Estimated by a model fitted to DFT

Task: estimate the surrogate HSE06 result for W on Hf's site next to interstitial Mn in monoclinic HfO2 (remark: shallow levels aren't counted).
Answer: thermodynamic +3/+2 level above the valence band 2.5 eV